Machine-learning estimates for real and hypothetical materials (not simulated directly)

| Formula | Space group | Case | Functional | Remark | Donor level (+1/0) above E_v [eV] |
|---|---|---|---|---|---|
| B₆TeO₁₂ | R-3 | F dopant on an O site | ML-hybrid DFT (HSE06) | further charges may be stable | 3.5 |
| MgZn₂O₃ | Imm2 | Al dopant on a Zn site | ML-DD-RSH-CAM | further charges may be stable | 4.9 |
| BaSe | Fm-3m | H on Se's site | ML-r2SCAN+rVV10 with HSE06 band edges | further charges may be stable | 2.2 |
| GeSiO4 | P3121 | Cl on O's site | ML-hybrid DFT (HSE06) | further charges may be stable | 4.8 |
| LiCuO | I4/mmm | Mg on Cu's site | ML-hybrid DFT (HSE06) | further charges may be stable | 1.9 |
| KSb | P21/c | Te on Sb's site | ML-hybrid DFT (HSE06) | further charges may be stable | 0.7 |
| Mg₂SnGeN₄ | Pmn2₁ | interstitial H | ML-hybrid DFT (HSE06) | further charges may be stable | 2.7 |
| VAs₂AuSe₅ | P-1 | Nb dopant on a Se site | ML-hybrid DFT (HSE06) | further charges may be stable | 0.6 |
| Sr₂GaNbO₆ | I4/m | Li dopant on a Sr site | ML-DD-RSH-CAM | further charges may be stable | 1.3 |
| SrLaMgTaO₆ | Pc | W dopant on a Ta site | ML-r2SCAN with HSE06 band edges | further charges may be stable | 4.0 |
| Mg₃BAs₃ | P6₃/mmc | Gd dopant on a Mg site | ML-hybrid DFT (HSE06) | further charges may be stable; 4f levels left out | 1.4 |
| KTbS₂ | R-3m | K self-interstitial | ML-hybrid DFT (HSE06) | further charges may be stable; 4f levels left out | 3.2 |
| HfMo2O8 | P-31c | Ta on Hf's site | ML-hybrid DFT (HSE06) | further charges may be stable | 3.7 |
| Ge₂ON₂ | Cmc2₁ | Ge monovacancy | ML-r2SCAN with HSE06 band edges | further charges may be stable | 1.7 |
| Rb₅Ni₄Sn₂P₁₃ | R-3 | P monovacancy | ML-r2SCAN with HSE06 band edges | further charges may be stable | 0.7 |
| GeSi2O6 | C2/c | Pm on Ge's site | ML-hybrid DFT (HSE06) | further charges may be stable; 4f levels left out | 0.9 |
| Sn2BiCl | P21/c | interstitial Bi | ML-r2SCAN+rVV10 with HSE06 band edges | further charges may be stable | 0.4 |
| Cd₅SeTe₄ | R3m | Se self-interstitial | ML-r2SCAN+rVV10 with HSE06 band edges | further charges may be stable | 0.1 |
| Ba₅V₃O₁₂Cl | P2₁/m | O monovacancy | ML-r2SCAN with HSE06 band edges | further charges may be stable | 4.0 |
| AgMgVO₄ | Pnma | Cl dopant on an O site | ML-r2SCAN with HSE06 band edges | further charges may be stable | 2.4 |
| Ag2BeSiSe4 | I-4 | Al on Be's site | ML-hybrid DFT (HSE06) | further charges may be stable | 2.4 |
| K2TeO3 | P-3 | interstitial H | ML-DD-RSH-CAM | further charges may be stable | 4.5 |
| Ca₃SnO | Pm-3m | interstitial H | ML-DD-RSH-CAM | further charges may be stable | 0.2 |
| ZnP2O6 | Pbcn | Ni on Zn's site | ML-hybrid DFT (HSE06) | further charges may be stable | 0.8 |
| Si₁₂Sn₃Ge | I-4c2 | Sn self-interstitial | ML-hybrid DFT (HSE06) | further charges may be stable | 0.6 |
| Hf₂ON₂ | Ibca | O monovacancy | ML-DD-RSH-CAM | further charges may be stable | 2.5 |
| KTaSb₂O₆ | Pc | Mg dopant on a Sb site | ML-hybrid DFT (HSE06) | further charges may be stable | 0.6 |
| MnSi₂ | P6₂22 | Ag dopant on a Si site | ML-r2SCAN with HSE06 band edges | further charges may be stable | 0.3 |
| BeGeAs2 | Pna21 | interstitial As | ML-r2SCAN with HSE06 band edges | further charges may be stable | 0.3 |
| Sr₃MoN₄ | Pmn2₁ | Sb dopant on a Mo site | ML-DD-RSH-CAM | further charges may be stable | 1.0 |
| Cs4NaGeWO3F9 | R3m | Sm on Na's site | ML-r2SCAN with HSE06 band edges | further charges may be stable; 4f levels left out | 5.0 |
| HfS₃ | P2₁/c | F dopant on a S site | ML-hybrid DFT (HSE06) | further charges may be stable | 1.7 |